Surrogate-model predictions

Compound, System, Method, Remark, Charge transition level (+1/0) below the conduction band minimum [eV]
monoclinic HfO2, "nearest-neighbor pair of an extra, interstitial O atom and Y substituting for Hf", surrogate HSE06, shallow levels aren't counted, 4.49